Predictions of a model fitted to DFT (not first-principles results).

| compound | symmetry | functional | photon energy hν at the 1 per micron onset of direct absorption [eV] |
|---|---|---|---|
| lithium uranium tungsten oxide (Li2UW2O10) | P4/mmm | ML-r2SCAN shifted to the HSE06 gap | 4.03 |
| strontium zinc magnesium arsenide (SrZnMgAs2) | Cmc21 | ML-r2SCAN+rVV10 shifted to the HSE06 gap | 1.75 |
| strontium neptunium nitride (Sr5NpN5) | C2 | ML-r2SCAN shifted to the HSE06 gap | 1.47 |
| potassium lanthanum niobium oxide (KLaNb2O7) | Imma | ML-r2SCAN shifted to the HSE06 gap | 4.17 |
| francium thallium scandium bromide (Fr2TlScBr6) | Fm-3m | ML-r2SCAN+rVV10 shifted to the HSE06 gap | 4.18 |
| MgNiP2O7 | Fm-3m | ML-r2SCAN+U shifted to the HSE06 gap | 5.85 |
| potassium thallium manganese iodide (KTlMnI4) | I-4 | ML-r2SCAN+U+rVV10 shifted to the HSE06 gap | 3.97 |
| Se3H2AgMg3O2 | P21/c | ML-r2SCAN+rVV10 shifted to the HSE06 gap | 1.89 |
| rubidium thallium ruthenium bromide (RbTlRuBr6) | P312 | ML-r2SCAN+rVV10 shifted to the HSE06 gap | 1.38 |
| Nb3Bi(PO4)6 | R3 | ML-r2SCAN shifted to the HSE06 gap | 3.97 |
| cobalt gallium tungsten oxide (CoGaW2O8) | C2/c | ML-r2SCAN shifted to the HSE06 gap | 1.57 |
| magnesium orthostannate | Pbam | ML-r2SCAN shifted to the HSE06 gap | 4.91 |